Surrogate-model predictions

We ran ML-predicted HSE06 on the (Cr<sub>i</sub>–Cd<sub>Ga</sub>) defect complex in gallium arsenide and found that its binding energy (positive if they attract) (Fermi level at mid-gap) is 0.5 eV.